tetragonal Tb₂SiGe₂ (211) in P4/mbm / ML-r2SCAN / surface energy 0.9 J/m2
Hf4CuBi2 in I4/mcm, (110) surface / ML-RPBE / RPBE-calculated adsorption energy E_ads for OH -2.0 eV
CsNb4Br11 in Pmma, interstitial H, in the growth that favours it most / ML-r²SCAN+rVV10 with HSE06 band edges (remark: further charges may be stable) / ΔHf (EF = E_VBM + Eg/2) 1.1 eV
GaSiTe₃ bilayer / ML-r²SCAN+rVV10 (remark: this method failed a lab check) / separation energy per unit area 0.27 J/m2
monoclinic Ra₂Be₄Si₃Sn₃As₁₂ in C2 / ML-HSE06 / predicted band gap 1.0 eV
4H-SiC covered by Zr₀.₅V₀.₅O₁.₆₄N₀.₄₁ / ML-r²SCAN with hybrid band edges (remark: a learned potential made the glass; this method failed a lab check) / band offset CBM(Zr₀.₅V₀.₅O₁.₆₄N₀.₄₁) − CBM(4H-SiC) -0.6 eV
monoclinic Fe₂Co₁₃ (601̄) in C2/m / ML-r2SCAN / surface energy 2.5 J/m2
trigonal LuMn₆Sn₁₆RuO₄₈ (101̄1) in P3̄1m / ML-r2SCAN / surface energy 1.2 J/m2
RaMg4Te5 in I4/mmm / ML-r²SCAN+rVV10 / compression modulus 41 GPa
monolayer MoSSe (S side down) on Rh(111) / ML-r²SCAN+rVV10 with HSE06 band edges (remark: this method failed a lab check) / ΦBn 0.7 eV
triclinic Cs₄Lu₄ZnCd₃Se₁₂ in P1̄ / ML-G0W0 with spin-orbit coupling / predicted band gap 3.3 eV
tetragonal LaCa₈Al₁₁O₂₄Se₂ in P4̄ / ML-HSE06 / enthalpy of formation -3.1 eV per atom